1. SrTi2O2N2 (space group No. 161): ML-r2SCAN static relative permittivity 59.1
2. Os(0001) in contact with YF3(010): ML-r²SCAN+rVV10 (remark: this method failed a lab check) reversible work per unit area to separate the interface into two free surfaces 0.49 J/m²
3. PdSnS3 (space group No. 12), Pd self-interstitial: ML-r²SCAN+rVV10 with HSE06 band edges (remark: further charges may be stable) charge-state transition level (0/+) referenced to the VBM 0.98 eV
4. Y4As2Se3 (space group No. 12), neutral Se vacancy defect, in the selenium-rich limit: ML-r2SCAN energy of formation 4.35 eV
5. LiTa3O8 (space group No. 15), H at an interstitial site: ML-DD-RSH-CAM (remark: further charges may be stable) charge-state transition level (-/0) referenced to the VBM 5.74 eV
6. β-Al0.25In0.25Ga1.5O3–β-AlGa0.75In0.25O3 heterointerface, (010) orientation, at the in-plane lattice constant of β-Al0.75Ga1.25O3: an ML model of a dielectric-dependent hybrid+SOC (remark: this method failed a lab check) VBO (first layer − the second layer) 0.11 eV
7. amorphous Zr0.23Cu0.21Ti0.11B0.45: ML-r2SCAN (remark: a learned potential made the glass) mass density (ρ) 6.11 g/cm3
8. CePd2Si (space group No. 113): ML-r2SCAN compression modulus 113 GPa
9. Y(0001)/PtSe2 monolayer: ML-r²SCAN+rVV10 unrelaxed work of separation W_sep 3.20 J/m²
10. a-SiO2/a-HfO2 (oxide layer: 50% Tb + 50% Sr): ML-r2SCAN (remark: a learned potential made the glass; this method failed a lab check; the HfO2 is largely crystalline) V_th shift -0.844 V
11. P4/nmm AgLaOS(102) on Imma Zn2SnO4(100) [spinel (110)], fit 3: ML-r²SCAN+rVV10 (remark: this method failed a lab check) work per unit area to separate the interface into two free surfaces 1.55 J/m²
12. β-Ga2O3(010)/TaCr2 interface: ML-r²SCAN with HSE06 band edges (remark: this method failed a lab check) Schottky barrier height for electrons 0.30 eV
13. TiV5W4 (space group No. 12): ML-r2SCAN estimated bandgap energy 0.00 eV
14. crystalline Nb3ZrC4 on amorphous Al2O3 with 2 O/nm² between them: ML-r2SCAN (remark: a learned potential made the glass) unrelaxed work of separation 2.79 J/m²
15. Y2Pd4ZnAl3 (space group P-4m2): ML-r2SCAN free-carrier plasma frequency 4.85 eV
16. Rh(001) in contact with Y2O3(110): ML-r²SCAN+rVV10 with HSE06 band edges Schottky barrier height for electrons 2.64 eV